# Surrogate-model predictions for possibly hypothetical materials (not calculations)

With ML-RPBE, we obtain for the (001) surface of TaV2Mo8 in C2/m a ΔE_H (RPBE) of -0.68 eV.
With an ML model of the study of adsorption in HSE06 (starting from r2SCAN's structures), we obtain for a (010)-oriented surface of NbTi3N in Pmn21 an adsorption energy E_ads of H at the HSE06 level of -1.21 eV.
Calculations on a (100)-oriented surface of Ru4Zn2BiGe in P4/mmm with ML-RPBE yield a ΔE_H (RPBE) of -0.50 eV.
With ML-RPBE, we obtain for a (211)-oriented surface of ordered CaHf0.5Zr0.5As2Pt2 in Im-3m a ΔE_Cl (RPBE) of -1.80 eV.
Calculations on the (0001) surface of Li5In4 in P-3m1 with ML-RPBE yield a ΔE_H (RPBE) of 0.11 eV.
With ML-DFT (r2SCAN), we obtain for a (0001)-oriented surface of Fe2Mo3Si in R-3m an Ead of S using r²SCAN of -2.68 eV.
Calculations on the (211) surface of Sc4Bi3Sb in Pm-3m with ML-DFT (r2SCAN) yield a H2O adsorption energy (r2SCAN) of -1.01 eV.
Calculations on a (10-2)-oriented surface of GaCo2O6 in P-1 with ML-RPBE yield an energy of adsorption of CO (GGA-RPBE) of -0.51 eV.